Surrogate-model predictions

| compound | space group | case | functional | result |
|---|---|---|---|---|
| HfSiO4 | - | substitutional C on the O sublattice diffusing with a O vacancy in charge state +2, zircon-type | ML-estimated r2SCAN | migration barrier 2.3 eV |
| alpha-quartz SiO2 | P3221 | P_Si-Li_i pair | estimated HSE06 | fixed-charge binding energy for P_Si(+1) + Li_i(+1) → P_Si–Li_i(+2) -1.33 eV |
| zinc-blende GaAs | - | interstitial Cr next to interstitial Ga | ML-HSE06 | energy gain upon Cr_i(+1) + Ga_i(+2) → Cr_i–Ga_i(+3) 0.13 eV |
| MgO | Fm-3m | complex of Ti on the Mg sublattice and an extra Be atom between lattice sites at nearest-neighbour separation | estimated HSE06 | binding energy for all-neutral constituents 0.72 eV |